| compound | functional | remark | ideal work of separation (W_sep) [J/m²] |
|---|---|---|---|
| Ir(111)/TiO2-terminated SrTiO3(001) (cubic perovskite type) | ML-r²SCAN+rVV10 | this method failed a lab check | 1.5 |